## Ca2Rh4In3Ge in P-4m2
ML-DFT (r2SCAN) results
elastic constant C13: 95 GPa

## BaPtAuSn2 in P4/nmm
ML-DFT (r2SCAN) results
elastic constant C13: 67 GPa

## LiRh6In5 in Immm
ML-DFT (r2SCAN) results
elastic constant C13: 113 GPa

## La2Au3ZnSi4 in P-4m2
ML-DFT (r2SCAN) results
elastic constant C13: 89 GPa